Estimates, from a fitted model

Columns: ML-estimated mean atomic volume [Å³]; ML-estimated Debye θ [kelvins]; ML-estimated linear thermal expansion coefficient [10⁻⁶/K]; ML-estimated heat conductivity [W/m·K]; ML-estimated bulk modulus [GPa]
Ba₃TeS₂O₂ is 26.7 200 17 1.1 40.5
K₂CrH₂Br₅O is 24.4 160 32 0.62 15.6
Cu₃Si₁₂As₈H₁₂ is 17.79 320 11 5.7 30.5
Ag₂P₂SrO₇ is 13.75 310 13 1.1 68
iron cesium oxide (FeCs₂O₁₀) is 18.00 190 33 1.2 20.3
neodymium tin arsenide (Nd₂Sn₇As₄) is 25.4 220 15 9 62
Zr₂Pb₃Br₃F₁₁ is 17.89 210 19 0.69 37.7
VP0.9Bi0.1NO6 is 13.98 310 18 2.0 24.6
BaZnP₂VTe₉ is 31.6 150 16 0.62 23.7
Cu5Ge2O7 is 12.02 320 8.0 3.2 94
Rb2PtBr6 is 31.6 120 42 0.65 13.9
barium copper oxide (Ba₀.₁₅Cu₀.₈₅O) is 12.87 320 13 3.0 83
Rb₆Bi₂₁Te₃₄F is 35.3 140 20 0.64 29.4